Output of a DFT surrogate for real and hypothetical materials

Compound, Symmetry, Case, Method, Surface energy [J/m²]
NiCo2, P6/mmm, (10-11) surface, ML-r2SCAN, 2.40
(100)-oriented GeAs₃ surface, No. 204, -, ML-r2SCAN, 0.32
(202̄1)-oriented PdTa₂TiC₂ surface, No. 194, -, ML-r2SCAN, 2.27
KNaScInO4, R3m, (11-20) surface, ML-r2SCAN, 1.03
Mo3Mn, Pm-3n, (100) surface, ML-r2SCAN, 2.88
(211)-oriented Ti₇Mn₂₄Si surface, No. 225, -, ML-r2SCAN, 1.99
(022̄1)-oriented TaAgO₃ surface, No. 167, -, ML-r2SCAN, 1.01
(112)-oriented CBaCu₂S₄ surface, No. 107, -, ML-r²SCAN+rVV10, 0.47
(010)-oriented Al₂MgSiAs₄ surface, No. 7, -, ML-r²SCAN+rVV10, 0.78
(110)-oriented RbC₆Br₂O₂F₂ surface, No. 5, -, ML-r2SCAN, 0.08
(331)-oriented Pd₂HfV surface, No. 225, -, ML-r2SCAN, 1.80
(114)-oriented Ni₂NbSi₂ surface, No. 139, -, ML-r2SCAN, 2.14
(101̄4)-oriented LuKO₂ surface, No. 166, -, ML-PBEsol, 0.65
(202̄1)-oriented ZnTi₂C MAX phase surface, -, -, ML-PBEsol, 1.96
(100)-oriented AlSCl surface, No. 198, -, ML-r²SCAN+rVV10, 0.25
(211)-oriented K₄GeSe₄ surface, No. 62, -, ML-r²SCAN+rVV10, 0.34
(100)-oriented Ga₂CuO₄ surface, No. 141, -, ML-r2SCAN, 1.20
(100)-oriented Hf₇TeO₁₆ surface, No. 5, -, ML-r2SCAN, 1.02
HfPS5, Cm, (11-1) surface, ML-r2SCAN, 0.10
(210)-oriented Pd₆Co₂B surface, No. 225, -, ML-r2SCAN, 1.60
Mg2Be4CdHgSe8, Cmmm, (110) surface, ML-r²SCAN+rVV10, 0.51
(101̄0)-oriented CrLuSbO₆ surface, No. 163, -, ML-r²SCAN+U, 1.27
(110)-oriented SnCr₃Sr₃Se₃S₇ surface, No. 8, -, ML-r²SCAN+rVV10, 0.66
(101)-oriented AuYSb₂ surface, No. 129, -, ML-r²SCAN+rVV10, 0.86